Within ML-r2SCAN, Tm2(SeO3)3 (space group P-1, #2) is found to have a B/G of 1.6.
Within ML-r2SCAN, BaIn (space group Cmcm, #63) is found to have a B/G of 1.5.
Within ML-r2SCAN, N2Pt4Hf3Ga (space group P-4m2, #115) is found to have a B/G of 3.0.
Ca3NbN3 (space group F-43m, #216) was studied in ML-r2SCAN, where its B/G equals 2.4.